Approximate values from a learned model for possibly hypothetical materials.

* CaPd3 (#62): ML-r²SCAN root-mean-square Fermi velocity 3.23 ×10⁵ m/s